Formula; Symmetry; System; Functional; Remark; Result
Tl5InO4; C2/m; N on O's site; ML-HSE06; further charges may be stable; (0/−) charge transition level above the VBM 0.3 eV
Pt3Sn(111) on Ti-ended Ti5Si3(0001) (Mn5Si3 structure); -; -; ML-r2SCAN+rVV10; this method failed a lab check; ideal work of separation 4.1 J/m^2
CsCeMo₂O₈; P-3m1; -; ML-r2SCAN+U; -; m_e* 2.1 m_0
single-layer α-In₂Se₃ (tetrahedral In down) supported on As(0001); -; -; ML-r2SCAN+rVV10 with HSE06 band edges; this method failed a lab check; E_c − E_F at the interface 0.6 eV
(01-18)-oriented TiOs₃C₄ surface; R3m; -; ML-r2SCAN; -; surface formation energy 2.8 J/m^2
Mg₃V₅O₄(AgO₃)₄; P1; -; ML-r2SCAN+U; -; formation energy per atom -2.1 eV/atom
amorphous Si73Fe10B9Ti8 oxide; -; -; ML-r2SCAN+rVV10; a learned potential made the glass; E 58 GPa
AgCuZnSnTe₄; I-4; Sb-on-Sn substitution; ML-r2SCAN+rVV10 with HSE06 band edges; further charges may be stable; (+/0) charge transition level above the VBM 0.2 eV
MgH4S2I2; Cmm2; at 300 K; ML-r2SCAN+rVV10; -; lattice contribution to thermal conductivity in the isotopically pure limit 1.2 W/mK
Cs₅NaTi₂O₇; P2₁/c; -; ML-r2SCAN; -; hole mass 16 m_0
(11-21)-oriented strontium stannate surface; P-62m; -; ML-r2SCAN; -; VBM depth below vacuum 5.6 eV
ZnGeWO₆; P312; -; ML-r2SCAN; -; high-frequency dielectric constant ε_∞ (r2SCAN) 4.9
Sr₀.₅Ca₀.₅SnO₃–Ba₀.₅Ca₀.₅GeO₃ heterointerface, pseudomorphic on KTaO₃(001); -; -; an ML model of a dielectric-dependent hybrid with spin–orbit coupling; this method failed a lab check; valence-band offset (Sr₀.₅Ca₀.₅SnO₃ minus Ba₀.₅Ca₀.₅GeO₃) -0.8 eV
Rb2WSb6O18(BrO3)2; P-3m1; -; ML-HSE06+D3; -; estimated band gap 3.5 eV
Mg₂H₃Br; P-3m1; -; ML-PBEsol+U; -; high-frequency dielectric constant ε_∞ 4.0
Ni(C₂H₂N₉)₂·4H₂O; P2₁/c; -; ML-r2SCAN+rVV10; -; B_0 26 GPa
(110)-oriented Al₄₈Ga₇CuIr₈ surface; P2/m; -; ML-r2SCAN; -; WF 4.3 eV
Al5O7F; P-1; -; ML-r2SCAN+rVV10; -; estimated band gap 5.8 eV
(110)-oriented Gd₃AlSe surface; Pm-3m; -; ML-r2SCAN+rVV10; -; surface formation energy 1.1 J/m^2
I4/mcm W2B(001) on I4/mmm Ba2ZrO4(001); -; -; ML-r2SCAN+rVV10 with HSE06 band edges; this method failed a lab check; E_c − E_F at the interface 0.5 eV
Cu₂HgGeS₄; I-42m; Tl-on-Cu substitution, in the growth that favours it most; ML-r2SCAN with HSE06 band edges; further charges may be stable; ΔH_f (E_F = E_VBM + E_g/2) 1.3 eV
ordered Y₂Zn₀.₇₅Cd₀.₂₅S₄; Cc; -; ML-HSE06; -; high-frequency dielectric constant ε_∞ 5.7
Ti₃PbB; P2₁/m; -; ML-r2SCAN, quasi-harmonic to first order; -; α_V/3 at 300 K (r2SCAN) 9 ppm/K
La2Si3O9; C2/m; -; ML-r2SCAN; -; estimated band gap 5.0 eV
amorphous La40Ta35As25 oxynitride with 14% N; -; -; an ML model of a learned potential; -; density 6.1 g/cc
GaBiBr6; C2; -; ML-r2SCAN+rVV10; -; hole mass 2.6 m_0
amorphous Cu50Zr25Al25 oxide; -; -; ML-r2SCAN+rVV10; a learned potential made the glass; density 5.0 g/cc
GaSb/In0.75Al0.25As on GaAs0.125Sb0.875(001); -; -; ML-HSE06 with spin–orbit coupling; this method failed a lab check; valence-band offset (GaSb minus In₀.₇₅Al₀.₂₅As) 0.7 eV
Bi2TeS2; Pmc21; -; ML-r2SCAN; -; formation energy per atom -0.4 eV/atom
BeAl₂O₄(100) (olivine structure) covered by Tl(0001); -; -; ML-r2SCAN+rVV10 with HSE06 band edges; -; E_c − E_F at the interface 4.8 eV
Fe in Cu at 850 K; -; -; ML-r2SCAN; -; grain boundary segregation free energy -0.1 eV
(0001)-oriented LiDySe₂ surface; R-3m; from the bulk band edges; ML-HSE06; 4f levels left out; VBM depth below vacuum 4.8 eV